Machine-learning estimates for materials that may not exist (not first-principles results).

With ML-r²SCAN+rVV10, we obtain for KGaS$_3$ (potassium gallium sulfide) [Cc, monoclinic] an energy offset between the first and second valence bands of 0.163 eV.
With ML-r²SCAN+rVV10, we obtain for NiGeAs [C2, monoclinic] a Young's modulus (Y) of 167 GPa.
With ML-r²SCAN, we obtain for ScPdCuAg intermetallic [F$\bar{4}$3m, cubic] a spectral position of the reflectivity minimum of 505 nm.
With ML-r²SCAN, we obtain for SrFe3O4 [P4/nmm] an interband ε$_2$ averaged over 800–2500 nm of 4.2.
Calculations on C$_{18}$H$_{14}$ClLiO$_2$ [P2$_1$, monoclinic] with ML-r²SCAN+rVV10 yield a V/N of 9.89 Å³/atom.
Calculations on AgHg4I5 [Immm] with ML-r²SCAN+rVV10 shifted to the HSE06 gap yield an absorption threshold for vertical transitions at α = 1 μm⁻¹ of 2.28 eV.
Calculations on BaSr$_2$H$_{15}$C$_{15}$O$_{18}$ [Cmm2, orthorhombic] with ML-r²SCAN+rVV10 yield an effective hole mass for density of states calculations of 7.0 m₀.
With ML-r²SCAN, we obtain for LuRh$_2$ intermetallic [P6/mmm, hexagonal] a Fermi-level density of states of 0.540 per eV per atom.
With ML-r²SCAN, we obtain for Ti$_2$PtGa$_3$Ge$_4$ (titanium platinum gallium germanide) [P$\bar{4}$m2, tetragonal] a density of states at the Fermi energy including spin-orbit interaction of 0.361 per eV per atom.
With ML-r²SCAN + spin-orbit coupling, we obtain for Ag4ScF7 [P-1] a linear-in-k valence-band spin-splitting parameter of 0.0000 eV Å.
With ML-GW (G0W0@r²SCAN), we obtain for CrBr$_2$ (chromium(II) bromide) [P2$_1$/c, monoclinic] a bandgap calculated with spin–orbit coupling (SOC) of 3.18 eV.
With ML-r²SCAN, we obtain for Ta$_3$Ti$_3$V$_{16}$Sb$_2$ (tantalum titanium vanadium antimonide) [P3m1, trigonal] a transverse sound velocity of 2.52 km/s.
With ML-r²SCAN, we obtain for Zr$_2$Ni$_3$AlSi$_4$ (zirconium nickel aluminum silicide) [P$\bar{4}$m2, tetragonal] a universal anisotropy index A^U of 0.30.
Calculations on Lu6GeSe5 [C2/m] with ML-r²SCAN yield a resistivity–mean free path product along the best axis of 16.1 ×10⁻¹⁶ Ω m².
With ML-PBEsol, we obtain for Co2MnAl [Fm-3m] a magnetization of 1.056 T.
Calculations on AuRh$_3$Cu$_4$ intermetallic [P4/mmm, tetragonal] with ML-r²SCAN yield a largest intraband plasma frequency of 5.28 eV.